Within ML-DFT-r2SCAN, the CoNi2F6(001) surface (space group Pbcn, orthorhombic) is found to have a surface energy of 0.8 J/m^2.
Within ML-r2SCAN+rVV10 with HSE06 band edges, a CuAl(001)/KErTe2(0001) Schottky contact, coincidence cell 2 (remark: this method failed a lab check; 4f levels left out) is found to have an electron injection barrier of 1.8 eV.